Surrogate-model predictions

Compound, Symmetry, System, Theory, Result
4H-silicon carbide, -, potassium-carbon pair (K_i–C_Si), ML-predicted HSE06, E_bind (positive = bound) for neutral pair from neutral constituents 0.49 eV
monoclinic hafnium oxide, P2_1/c, "cobalt interstitial migration, charge state +1", ML-HSE06, migration barrier 3.03 eV